orthorhombic Li2BaSiS4 [Pmn2_1], (110) slab, from the bulk band edges; ML-DFT-r2SCAN; IP: 5.2 eV
zircon (ZrSiO4), (110) slab, from the bulk band edges; ML-DFT-r2SCAN; IP: 8.4 eV
triclinic Th5InI2N7 [P-1], (001) slab, from the bulk band edges; ML-DFT-HSE06; IP: 5.8 eV
Sr4AlTaO8 [Cmmm], (131) surface, from the bulk band edges; ML-DFT-r2SCAN; IP: 4.6 eV